Surrogate-model predictions

We ran ML-predicted r2SCAN+rVV10 on cubic YMg (100) grown on cubic Cu3VS4 (100) (remark: this method failed a lab check: work of separation) and found that its work of interfacial separation is 2.6 J m-2.

When hexagonal tantalum disilicide (0001) grown on cubic gallium arsenide (100) is calculated with ML-predicted r2SCAN+rVV10 (remark: this method failed a lab check: work of separation), the work of interfacial separation is 2 J m-2.

We ran ML-predicted r2SCAN+rVV10 on anti-ThCr2Si2-type Gd2BiO2 (001) grown on tetragonal silver aluminum selenide (101) (remark: this method failed a lab check: work of separation) and found that its work of interfacial separation is 1.9 J m-2.

We ran ML-predicted r2SCAN+rVV10 on cubic sodium bromide (110) grown on cubic zirconia (110) and found that its work of interfacial separation is 0.5 J m-2.

We ran ML-predicted r2SCAN+rVV10 on orthorhombic nickel monosilicide (111) grown on antifluorite sodium oxide (111) (remark: this method failed a lab check: work of separation) and found that its work of interfacial separation is 1.1 J m-2.

We ran ML-predicted r2SCAN+rVV10 on cubic scandium dodecaboride (110) grown on cubic TiIr3 (110) and found that its work of interfacial separation is 4.9 J m-2.

When cubic calcium (111) grown on tetragonal strontium orthotitanate (110) is calculated with ML-predicted r2SCAN+rVV10 (remark: this method failed a lab check: work of separation), the work of interfacial separation is 1.3 J m-2.

We ran ML-predicted r2SCAN+rVV10 on Pnma SrRuO3(100) on I-43d Y2C3(110) and found that its work of interfacial separation is 3.5 J m-2.

We ran ML-predicted r2SCAN+rVV10 on bcc lithium (110) grown on cubic LaRu2 (110) and found that its work of interfacial separation is 1.9 J m-2.

We ran ML-predicted r2SCAN+rVV10 on C2221 BaNb2O6(010) on P212121 GeF2(100) and found that its work of interfacial separation is 0.7 J m-2.

We ran ML-predicted r2SCAN+rVV10 on Ba(110) on WO2(111) (tugarinovite structure) (remark: this method has passed no lab check, and failed one on pairs that react) and found that its work of separation (WoS) is 1.6 J m-2.

When cubic ScPt (110) grown on monoclinic Pt5Se4 (001) is calculated with ML-predicted r2SCAN+rVV10, the work of interfacial separation is 2.4 J m-2.

We ran ML-predicted r2SCAN+rVV10 on sodium (110)/BaO-ended barium stannate (001) (remark: this method failed a lab check: a work of adhesion's change between two substrates) and found that its work of separation (WoS) is 0.5 J m-2.

When cubic boron phosphide (110) grown on cubic ruthenium monosilicide (100) is calculated with ML-predicted r2SCAN+rVV10, the work of interfacial separation is 2.5 J m-2.

When α-W (110) grown on rhombohedral RbPrSe2 (10-11) is calculated with ML-predicted r2SCAN+rVV10 (remark: this method failed a lab check: work of separation), the work of interfacial separation is 1.1 J m-2.

When fcc gold (111) grown on bcc cesium (111) is calculated with ML-predicted r2SCAN+rVV10, the work of interfacial separation is 1 J m-2.

We ran ML-predicted r2SCAN+rVV10 on L10 NbIr (101) grown on hexagonal titanium (0001) and found that its work of interfacial separation is 4.9 J m-2.

When hexagonal ruthenium (0001) grown on orthorhombic YCuS2 (100) is calculated with ML-predicted r2SCAN+rVV10 (remark: this method failed a lab check: work of separation), the work of interfacial separation is 2.1 J m-2.

We ran ML-predicted r2SCAN+rVV10 on monoclinic strontium metaniobate (010) grown on tetragonal bismuth oxyfluoride (001) and found that its work of interfacial separation is 0.9 J m-2.

We ran ML-predicted r2SCAN+rVV10 on fcc cobalt (111) grown on tetragonal magnesium fluoride (110) (remark: this method failed a lab check: work of separation) and found that its work of interfacial separation is 0.6 J m-2.

When tetragonal barium titanate (100) grown on orthorhombic LaAsTe (001) is calculated with ML-predicted r2SCAN+rVV10, the work of interfacial separation is 1.5 J m-2.

We ran ML-predicted r2SCAN+rVV10 on cubic silver bromide (100) grown on α-SrTa2O6 (100) and found that its work of interfacial separation is 0.5 J m-2.

We ran ML-predicted r2SCAN+rVV10 on rhombohedral AgScO2 (01-12) grown on orthorhombic bismuth trifluoride (010) and found that its work of interfacial separation is 1 J m-2.

We ran ML-predicted r2SCAN+rVV10 on P63/mmc Os(10-11) on C2/c MgGeO3(110) (remark: this method failed a lab check: work of separation) and found that its work of interfacial separation is 1.4 J m-2.

We ran ML-predicted r2SCAN+rVV10 on orthorhombic Pd3B (001) grown on wurtzite-derived Zn2PN3 (100) (remark: this method failed a lab check: work of separation) and found that its work of interfacial separation is 1.9 J m-2.

When CsCl-type YbIn (111) grown on rock-salt indium monotelluride (111) is calculated with ML-predicted r2SCAN+rVV10, the work of interfacial separation is 1.5 J m-2.

We ran ML-predicted r2SCAN+rVV10 on tetragonal AlInP2 (100) [zincblende (110)] grown on tetragonal lithium cyanamide (101) and found that its work of interfacial separation is 0.5 J m-2.

We ran ML-predicted r2SCAN+rVV10 on NaCl-type ThGe (100) grown on tetragonal Cu2CdSiTe4 (001) (remark: this method failed a lab check: work of separation) and found that its work of interfacial separation is 1.2 J m-2.

When R-3m Sb(0001) on Pm-3m YZn(111) is calculated with ML-predicted r2SCAN+rVV10, the work of interfacial separation is 2.1 J m-2.

We ran ML-predicted r2SCAN+rVV10 on L12 NbRh3 (110) grown on cubic LaRu2 (110) and found that its work of interfacial separation is 4.7 J m-2.

We ran ML-predicted r2SCAN+rVV10 on post-perovskite CaPtO3 (010) grown on β-Ba2TiO4 (001) and found that its work of interfacial separation is 2.4 J m-2.

When orthorhombic V6Si5 (011) grown on tetragonal ditungsten boride (101) is calculated with ML-predicted r2SCAN+rVV10, the work of interfacial separation is 4.7 J m-2.